Estimated by a model fitted to DFT

estimated HSE06 gives the (Fe$_{\mathrm{Al}}$–Ca$_{\mathrm{Al}}$) defect complex in AlN (remark: shallow levels aren't counted) a transition level above valence band (0/-1) of 1.31 eV. ML-predicted HSE06 gives the (Te$_{\mathrm{O}}$–Sn$_{\mathrm{Hf}}$) defect complex in monoclinic HfO$_{2}$ in P2$_{1}$/c (remark: shallow levels aren't counted) a transition level above valence band (+8/+6) of 0.25 eV. ML-estimated HSE06 gives Lu on Si's site next to interstitial F in 4H-SiC in P63mc (remark: shallow levels aren't counted) a transition level above valence band (+1/0) of 0.6 eV. ML-HSE06 gives the (Hf$_{\mathrm{Zr}}$–Cu$_{\mathrm{Zr}}$) defect complex in monoclinic ZrO$_{2}$ in P2$_{1}$/c (remark: shallow levels aren't counted) a transition level above valence band (+1/0) of 0.53 eV.